Surrogate-model predictions

surrogate r²SCAN+rVV10 gives trigonal Si₃N₄(101̄0)/orthorhombic BaB₂Se₆(001) a work of separation W_sep of 0.72 J/m^2.
surrogate r²SCAN+rVV10 gives ZrSiO₄(101) (zircon structure) with a W(110) overlayer (remark: this method failed a lab check: a work of adhesion's change between two substrates) a work of separation W_sep of 1.66 J/m^2.
surrogate r²SCAN+rVV10 gives TiB(210) (FeB structure) with a Ni(111) overlayer (remark: this method has passed no lab check, and failed one on pairs that react) a work of separation W_sep of 4.77 J/m^2.
surrogate r²SCAN+rVV10 predicts that Pd(001) on WC-ended W2C(110) (ζ-Fe2N structure) (remark: this method has passed no lab check, and failed one on pairs that react) has a work of separation W_sep of 4.17 J/m^2.
surrogate r²SCAN+rVV10 predicts that cubic Au(111)/orthorhombic CoB(001) has a work of separation W_sep of 3.11 J/m^2.
surrogate r²SCAN+rVV10 predicts that cubic KMgH₃(100)/tetragonal Cu₂ZnGeTe₄(001) has a work of separation W_sep of 0.63 J/m^2.
surrogate r²SCAN+rVV10 gives orthorhombic YGe₃(010)/tetragonal Tb₂O₂Te(101) (remark: this method failed a lab check: work of separation) a work of separation W_sep of 1.53 J/m^2.
surrogate r²SCAN+rVV10 gives cubic HoS(100)/cubic Ir₃Ge₇(100) a work of separation W_sep of 1.71 J/m^2.
surrogate r²SCAN+rVV10 gives orthorhombic Zn₂PN₃(100)/tetragonal SeO₂(100) a work of separation W_sep of 0.48 J/m^2.
surrogate r²SCAN+rVV10 predicts that hexagonal AlTi₄N₃(0001)/cubic Rb₂PtCl₆(111) (remark: this method failed a lab check: work of separation) has a work of separation W_sep of 1.89 J/m^2.
surrogate r²SCAN+rVV10 predicts that hexagonal Ti(0001)/monoclinic LuNbO₄(110) (remark: this method failed a lab check: work of separation) has a work of separation W_sep of 2.17 J/m^2.
surrogate r²SCAN+rVV10 predicts that hexagonal Mg(101̄0)/cubic MgCu₂(110) has a work of separation W_sep of 2.14 J/m^2.
surrogate r²SCAN+rVV10 predicts that orthorhombic Pd₇Se₄(010)/orthorhombic Ca₂SiO₄(100) (remark: this method failed a lab check: work of separation) has a work of separation W_sep of 1.08 J/m^2.
surrogate r²SCAN+rVV10 predicts that I4/mmm BaO2(001) on Pbca ZnAs(001) has a work of separation W_sep of 0.44 J/m^2.
surrogate r²SCAN+rVV10 gives tetragonal Nb₃B₂(111)/cubic Pt(100) a work of separation W_sep of 5.69 J/m^2.
surrogate r²SCAN+rVV10 predicts that triclinic HfZrO₄(001) [baddeleyite (001)]/rhombohedral BaGeF₆(101̄0) has a work of separation W_sep of 0.65 J/m^2.
surrogate r²SCAN+rVV10 gives orthorhombic PtSi(100)/tetragonal CuAu(101) a work of separation W_sep of 2.57 J/m^2.
surrogate r²SCAN+rVV10 gives Fm-3m Pt(100) on I-4 Cu2ZnSnS4(100) (remark: this method failed a lab check: work of separation) a work of separation W_sep of 2.55 J/m^2.
surrogate r²SCAN+rVV10 predicts that tetragonal Mo₅Si₃(110)/tetragonal TaO₂(100) has a work of separation W_sep of 2.07 J/m^2.
surrogate r²SCAN+rVV10 predicts that cubic GaP(100)/rhombohedral NaLuS₂(101̄4) has a work of separation W_sep of 0.88 J/m^2.
surrogate r²SCAN+rVV10 predicts that cubic NiAl(110)/cubic BaMoO₃(100) has a work of separation W_sep of 1.98 J/m^2.
surrogate r²SCAN+rVV10 gives cubic Cs(110)/cubic PrPt₂(110) a work of separation W_sep of 0.96 J/m^2.
surrogate r²SCAN+rVV10 gives Cmcm BaPd(111) on P-3m1 CaMg2As2(0001) (remark: this method failed a lab check: work of separation) a work of separation W_sep of 1.01 J/m^2.
surrogate r²SCAN+rVV10 gives cubic NbO(110)/rhombohedral KHoS₂(101̄4) (remark: this method failed a lab check: work of separation) a work of separation W_sep of 1.33 J/m^2.